Surrogate-model predictions

crystal	functional	remark	W_sep [J/m²]
ZnGa2O4(100) (Fd-3m) covered by CoPt(001) (P4/mmm)	ML-predicted r2SCAN+rVV10	this method failed a lab check: work of separation	2.97
I4/mmm SrGa4(112) on Fm-3m PaAs(100)	ML-predicted r2SCAN+rVV10	-	1.28
Cu3NbS4(110) (P-43m) covered by CuAu3(110) (Pm-3m)	ML-predicted r2SCAN+rVV10	this method failed a lab check: work of separation	1.3
Fd-3m Si(111) on R-3m GeSb2Te4(0001)	ML-predicted r2SCAN+rVV10	-	1